According to ML-r2SCAN, Ta2GeP in P6_3/mmc, #194 has a free-carrier plasma frequency of 4.37 eV.
According to ML-r2SCANh, LiReO4 (lithium rhenate(VII)) in Cmcm, #63 (remark: without LO-TO splitting) has a highest optical phonon frequency at Γ of 1034 cm⁻¹.
At the ML-HSE06 with spin–orbit coupling level, the Al0.75In0.25N/AlN interface, pseudomorphic on Al0.1875Ga0.8125N(10−10) (remark: this method failed a lab check) shows a conduction band lineup (AlN measured from In0.25Al0.75N) of 1.21 eV.
According to ML-r2SCAN+rVV10, monolayer MoSi2N4 on IrO2(110) has an unrelaxed work of separation W_sep of 0.51 J/m^2.
At the ML-r2SCAN+rVV10 level, Fr4Zn3HgAs4 in R-3m, #166 shows an effective mass of a hole (m*h) of 0.54 m_e.
According to ML-PBEsol, Zr6Al2Fe16Pd3 in I4/mmm, #139 has a resistivity ρ at 300 K of 70 μΩ cm.
According to ML-r2SCAN, Ta2V3Ga in P6_3/mmc, #194 has an estimated band gap Eg of 0.00 eV.
At the ML-HSE06 level, Pt3Ta2 in Ibam shows an estimated band gap Eg of 0.00 eV.
At the ML-r2SCAN level, Yb and Sc on each other's sites in Yb3ScO6 in R-3 (charge: 0) shows a formation energy of a close antisite pair of 0.55 eV.
At the ML-r2SCAN level, a dilute Cr solute in Pd in Fm-3m shows a solution energy E_sol (elemental solute reference) of -0.69 eV.
According to ML-HSE06, AgInAl4Te8 in C2, #5 has an electronic dielectric constant of 7.55.
According to ML-DD-RSH-CAM, vanadium substituting for Li in LiInMo3O8 in P3m1, #156 (remark: further charges may be stable) has a (+/0) CTL above the VBM of 2.65 eV.
According to ML-HSE06 with spin–orbit coupling, the In0.125Al0.375Ga0.5N/In0.125Al0.5Ga0.375N interface, pseudomorphic on GaN(0001) (remark: this method failed a lab check) has a conduction band lineup (In0.125Al0.5Ga0.375N measured from In0.125Al0.375Ga0.5N) of 0.14 eV.
According to ML-r2SCAN with HSE06 band edges, Mg substituting for La (MgLa) in BaLa2In2O7 in P4_2/mnm, #136 (in the growth that favours it most) (remark: further charges may be stable) has a formation energy with the Fermi level at midgap of 0.94 eV.
According to ML-r2SCAN+rVV10, Rb2Na3SiP3 in Pnma, #62 has a me* of 0.74 m_e.
According to ML-r2SCAN, SrAu4Zn in Imma has an enthalpy of formation of -0.49 eV/atom.
According to ML-r2SCAN+U and HSE06, AlFe(CO3)2 in P-1 has a static εr of 7.5.
According to ML-r2SCAN+rVV10, La2HgO4 in C2/m, #12 has a B0 of 102 GPa.
According to ML-r2SCAN, NbZn4Sn3Pt24 in P2_1/m, #11 has an enthalpy of formation of -0.42 eV/atom.
At the ML-r2SCAN level, the TiRu–CdZnTe2 (001) interface shows an interfacial energy per unit area (γ_int) of 1.14 J/m^2.
At the ML-RPBE level, the (02-21) surface of Y2VIr3 in R-3m shows a work function φ of 3.55 eV.
According to ML-r2SCAN, Cu3(OH)2F4 in Pnnm, #58 has a me* of 9.2 m_e.
According to ML-r2SCAN+rVV10, Na2Mg(H2P2O7)2·4H2O in P2_1/m, #11 has an estimated band gap Eg of 6.22 eV.
At the ML-r2SCAN+rVV10 level, Rb4GaBr5 in I4 shows a me* of 0.81 m_e.
At the ML-r2SCAN with HSE06 band edges level, the ScPt3–Si (110) interface (remark: this method failed a lab check) shows an n-type barrier height of 0.60 eV.
According to ML-r2SCAN, Y4Sc2AgSb3Se2 in Cmcm, #63 has a resistivity ρ at 300 K of 65 μΩ cm.
According to an ML model of the study of a defect (r2SCAN, against HSE06's band edges), interstitial B in Be2Sn2SbP3 in C2 (remark: further charges may be stable) has a defect formation energy E_f (EF at midgap, most favorable chemical potentials) of 3.74 eV.
At the ML-r2SCAN with HSE06 band edges level, As substituting for Ge (AsGe) in Mg2GeTe4 in Pnma, #62 (remark: further charges may be stable) shows a (0/-) CTL above the VBM of 0.99 eV.
According to ML-r2SCAN+rVV10 with HSE06 band edges, Sn substituting for Al (SnAl) in K4Al4GeTe4Se3S in P1, #1 (remark: further charges may be stable) has a (+/0) CTL above the VBM of 1.23 eV.
At the ML-r2SCAN+rVV10 with HSE06 band edges level, As on Cr's site in CrO3 in Ama2 (remark: further charges may be stable) shows a (+/0) CTL above the VBM of 1.60 eV.
At the ML-r2SCAN+rVV10 level, the interface between Hf (0001) and Sc-terminated ScB2 (11−21) (remark: this method failed a lab check) shows a work of separation of 2.93 J/m^2.
According to ML-r2SCAN on a learned potential's paths, O vacancy (V(O)) diffusion in SnTi3O8 in P1, #1 (ion charge: -2, path: the easiest) has a diffusion energy barrier of 0.99 eV.